Calculated results with some random noise added

Compound, Case, Functional, Remark, ε(2−/4−) − Ev [eV]
w-AlN, (N_i + Ge_Al) complex, approximate HSE06, the host may rearrange around Ge_Al–N_i(-4); Ge_Al–N_i(-4) may not be converged, 5.73